Estimates, from a fitted model

Columns: ML-estimated characteristic Debye temperature [K]; ML-estimated energy of formation [eV/atom]; ML-estimated volume per atom [Å³]; ML-estimated polycrystalline shear modulus [GPa]
Eu₃O₁₂Pr₅ 360 -3.62 15.47 57
Al₉Li₃Sm 469 -0.24 18.03 46.4
Pr₀.₉₈Bi₀.₀₈₁Sb₀.₇₂₉Te₁.₂₁ 213 -1.34 30.2 31.2
Bi₂CaEu₂ 170 -1.12 35.6 22.6
Ga₂Nb₄O 363 -0.86 15.18 88
Cd2Bi 114 0.01 27.5 9.9
tetragonal Fe₃Ga₄Pt (P4/mmm) 334 -0.30 13.38 58
Cu₅Pb₂S₆ 211 -0.32 19.66 19.1